To the reader: each result here is what a machine-learned model estimates the named functional would give, not a calculation or measurement. Some random noise has been added.

Based on ML-r²SCAN, the bulk-to-interface segregation energy for interstitial F at the interface that Si(001) forms with a-Zr0.7La0.3O1.85 (remark: an idealized interface; a learned potential made the glass) is estimated at -1.97 eV.
For reference, the ML-r²SCAN segregation energy (dopant energy at the best interface site minus that inside the semiconductor) for an extra Cu atom between lattice sites sitting between the ScGe (CrB type) film and the Si(110) surface (remark: an idealized interface) is -1.3 eV.
The predicted interface segregation energy (lowest-energy interface site minus semiconductor bulk site) for a single Cu interstitial at an interface site in the Hf5Ge3 (Mn5Si3 type)/Si(111) stack (remark: an idealized interface), using ML-r²SCAN, is -1.64 eV.
Based on ML-r²SCAN, the segregation energy (best interface site versus semiconductor bulk, negative values favour pile-up) for the Er/Si(001) heterointerface hosting an interstitial Co atom (remark: an idealized interface) is estimated at -2.4 eV.
The ML-r²SCAN number for the segregation energy (final minus initial energy as the dopant leaves the semiconductor interior for the best interface site) of a single C atom replacing Si placed at the V3Pd-on-SiGe(110) interface (remark: an idealized interface) is -1.3 eV.
For an extra O atom between lattice sites at an interface site in the Pt5Ga3/Si(001) stack (remark: an idealized interface), we find the ML-r²SCAN bulk-to-interface segregation energy to be -0.6 eV.
In the ML-r²SCAN description of the Ga-on-Si substitution at the Si(001) face beneath a layer of YRh2 (relaxed from COD 1537870) (remark: an idealized interface), the dopant segregation energy is -1.21 eV.
Based on ML-r²SCAN, the segregation energy per dopant atom for one Bi atom in place of a host Ge atom where RhSi (FeSi type) meets Ge(110) (remark: an idealized interface) is estimated at -1.6 eV.
According to ML-r²SCAN, the solute segregation energy (energy with the dopant at its preferred interface site less that with it in the semiconductor) for Al at an interstitial site at the buried interface of TaSi2-covered Ge(110) (remark: an idealized interface) equals -3.03 eV.
Within the ML-r²SCAN approximation, the segregation energy (best interface site versus semiconductor bulk, negative values favour pile-up) for substitutional In on the Ge site at the plane of contact between PtIn2 (relaxed from COD 9009697) and Ge(001) (remark: an idealized interface) takes the value about -0.84 eV.
The predicted segregation energy (dopant energy at the best interface site minus that inside the semiconductor) for TaMoN on SiGe(110) with B on a host lattice site at the interface (remark: an idealized interface), using ML-r²SCAN, is -0.9 eV.
